# Values estimated by a neural network for materials that may not exist (not first-principles results)

crystal; symmetry; system; theory; remark; result
HfFe4B; P6/mmm; -; ML-r²SCAN; -; plasma frequency ωp 3.70 eV
Na2ZnSnSe4; I-42m; -; ML-r²SCAN; -; r2SCAN-calculated ε_inf 5.95
AcTa3N6; Ibam; -; ML-r²SCAN; -; me* 0.65 m_0
(121) InAg2GaSe4 surface; I-4; -; ML-r2SCAN+rVV10; -; specific surface energy 0.54 J/m^2
cubic Ge(100)/cubic SrMnO3(110) heterojunction, fit 2; -; -; ML-r2SCAN+rVV10 with HSE06 band edges; -; valence band offset of Ge with respect to SrMnO3 1.77 eV
K2LaScTe4; P2/m; -; ML-HSE; -; predicted electronic band gap 1.80 eV
amorphous Ti63Sb37 oxide; -; -; ML-HSE; a learned potential made the glass; predicted Eg (with band tails) 3.82 eV
amorphous 77.3HfO2-7.2Ta2O5-12.2ZrO2-3.3Al2O3 (mol%); -; -; ML-r2SCAN+rVV10; a learned potential made the glass; density ρ 8.62 g/cm³
PbZrO3/LaLuO3 heterojunction, strained to BaHf0.75Ge0.25O3 (001); -; -; an ML model of a dielectric-dependent hybrid + spin-orbit coupling; this method failed a lab check; conduction band offset of LaLuO3 with respect to PbZrO3 2.96 eV
Ba16Ge7RuO32; P4/mmm; -; ML-GGA-PBEsol; -; predicted electronic band gap 0.19 eV
NiAg15Fe32; I4_1/a; -; ML-HSE; -; predicted electronic band gap 0.00 eV
Tl4TeO5; I4; (110) surface; ML-r²SCAN; -; ionization energy 5.00 eV
(0001) Ta6BN2 surface; P-31m; -; ML-r²SCAN; -; specific surface energy 2.99 J/m^2
Al(111)/ZrO2(210) (polar orthorhombic hafnia structure) stack; -; -; ML-r2SCAN+rVV10; this method failed a lab check; interfacial cleavage energy 1.19 J/m^2
Ni4Lu2HfPt9Be38; Imm2; -; ML-r²SCAN; -; compression modulus 167 GPa
SrLu2F8; C2/m; -; ML-r²SCAN; -; compression modulus 99 GPa
Sr4LaMg5; P4/mmm; -; ML-PBEsol + spin-orbit coupling; -; ρ(300 K) 39.2 μΩ-cm
CuSe6Br2; P-1; -; ML-HSE; -; predicted electronic band gap 1.30 eV
SrMgTe2; P1; -; ML-r2SCAN+rVV10; -; mh* 0.97 m_0
Pt2Ga3 on InAs(110); -; -; ML-r2SCAN with HSE06 band edges; this method failed a lab check; n-SBH -0.35 eV
orthorhombic FeSe2(010)/orthorhombic BaSiO3(001) heterojunction, fit 2; -; -; ML-r2SCAN+rVV10 with HSE06 band edges; -; valence band offset of FeSe2 with respect to BaSiO3 1.99 eV
amorphous 72.9SnO2-10.5In2O3-16.6ZnO (mol%); -; -; ML-r2SCAN+rVV10; a learned potential made the glass; density ρ 6.56 g/cm³
C8N4S3; P2_1/c; -; ML-r2SCAN+rVV10; -; mh* 4.2 m_0
two-layer TaLaTe4; -; -; ML-r2SCAN+rVV10; this method failed a lab check; reversible work of separation per unit interface area 0.308 J/m^2
Tm2W3O12; Pba2; -; ML-HSE; 4f levels left out; predicted electronic band gap 5.87 eV
film of CoSi on InAlP2(110); -; -; ML-r²SCAN; -; interfacial energy 1.78 J/m^2
Al0.625Ga0.375As0.25Sb0.75/InxAl1−xP (x = 0.6875) heterojunction, strained to In0.5Ga0.5As (110); -; -; ML-HSE06 + spin-orbit coupling; this method failed a lab check; conduction band offset of In0.6875Al0.3125P with respect to Al0.625Ga0.375As0.25Sb0.75 -0.24 eV
NiAuSn2Bi4; P2_1/m; -; ML-r2SCAN+rVV10; -; compression modulus 62 GPa
Sc4PtZn3; P4/mmm; -; ML-r²SCAN; -; plasma frequency ωp 4.13 eV
crystalline VN on amorphous SiO2; -; -; ML-r²SCAN; "a learned potential made the glass; this method failed a lab check"; effective work function 3.96 eV
(20-21) In5As3Se3 surface; P31m; from the bulk band edges; ML-HSE; -; ionization energy 5.66 eV
ScRuY5; P4/mmm; -; ML-r²SCAN; -; compression modulus 51.3 GPa